However they are worded, all statements below give machine-learned estimates of the named method's results, not calculations or measurements. Some random noise has been added.

The ML-predicted r2SCAN+rVV10 result for the separation energy per unit area (after relaxation, impurity kept on the side that minimizes the energy) of an overlayer of Sn(100) on Pd2Si(10-11) (Fe2P structure) with 7.0e14 Cl atoms per square centimetre at the buried interface (remark: this method has passed no lab check, and failed one on pairs that react) is 0.5 J/m².
At the ML-predicted r2SCAN+rVV10 level, the interfacial work of separation for the Au(111)/MnP-type NiGe(011) boundary decorated with 2.8e14 atoms/cm² of N (remark: this method has passed no lab check, and failed one on pairs that react) is 1.68 J/m².
Using ML-predicted r2SCAN, we find that the work of separation for the W(110)-on-rock salt-type TiN(001) interface carrying 4.7e14 atoms/cm² of B (remark: not checked against measurements) is 2.4 J/m².
For a layer of Rh(111) on a substrate of LiF(110) (rock salt structure) with Cl at an areal density of 3.8 nm^-2 sandwiched between them (remark: this method failed a lab check: a work of adhesion's change between two substrates), the relaxed interfacial work of separation at the ML-predicted r2SCAN+rVV10 level of theory is 0.6 J/m².
Note that the ML-predicted r2SCAN+rVV10 relaxed interfacial work of separation for the Cr(110)-on-N-ended TaN(11-21) (ε-TaN structure) interface carrying O at a dose of 5.7e14 cm^-2 (remark: this method has passed no lab check, and failed one on pairs that react) is 2.0 J/m2.
Note on the Tl(0001)/molybdenum disilicide-type MoSi2(001) junction incorporating C at a dose of 6.8e14 cm^-2 (remark: this method has passed no lab check, and failed one on pairs that react): relaxed work of separation with ML-predicted r2SCAN+rVV10 is 1.2 J/m2.
For RuAl(110) on rhombohedral MoB2-type MoB2(10-14) with 5.3 atoms/nm² of Mg trapped beneath the film (remark: not checked against measurements), ML-predicted r2SCAN gives the relaxed adhesion energy (work per area to split the interface, minimized over which surface keeps the impurity) as about 1.7 J/m².
In the case of the Pb(001)/TaSi2(10-11) (C40 structure) interface with 8.1 atoms of Cl per square nanometre (remark: not checked against measurements), the work of separation after relaxation from ML-predicted r2SCAN is 0.2 J/m2.
Result for the interface between Au(001) and NiGe(011) (MnP structure) containing 7.5 atoms/nm² of Si (remark: this method has passed no lab check, and failed one on pairs that react), ML-predicted r2SCAN+rVV10 level, relaxed work of separation (impurity left on the energetically preferred surface): 2.5 J/m².
ML-predicted r2SCAN puts the work of separation (relaxed, with the impurity staying on whichever surface gives the lower energy) for the Pd(001)-on-rutile-type IrO2(110) interface carrying F at a dose of 4.0e14 cm^-2 (remark: not checked against measurements) at about 1.4 J/m2.
The ML-predicted r2SCAN+rVV10 data give the separation energy per unit area (after relaxation, impurity kept on the side that minimizes the energy) for the Sn(100)/MoB(110) (α-MoB structure) boundary decorated with 8.1 P atoms per square nanometre (remark: this method has passed no lab check, and failed one on pairs that react) as 0.6 J/m2.
The work of separation for YSi(010) (CrB structure) covered first with 1.18 ML of B and then with Mg(0001) (remark: this method has passed no lab check, and failed one on pairs that react), according to ML-predicted r2SCAN+rVV10, is 2.0 J/m2.
Using ML-predicted r2SCAN+rVV10, we find that the relaxed separation work for Re(0001) bonded to Ta-ended CuAl2-type Ta2B(001) with 4.0e14 S atoms per square centimetre in between (remark: this method has passed no lab check, and failed one on pairs that react) is 3.4 J/m2.
Within the ML-predicted r2SCAN approximation, the relaxed adhesion energy (work per area to split the interface, minimized over which surface keeps the impurity) for an interface holding 3.4e14 atoms/cm² of Cl between Pt3Sn(111) and fluorite-type CaF2(111) (remark: not checked against measurements) takes the value 0.06 J/m².
According to ML-predicted r2SCAN+rVV10, the relaxed film-substrate work of separation for an overlayer of Al3Sc(111) on B-ended aluminium diboride-type VB2(0001) with 3.5 atoms/nm² of N at the buried interface (remark: this method has passed no lab check, and failed one on pairs that react) equals 2.8 J/m2.
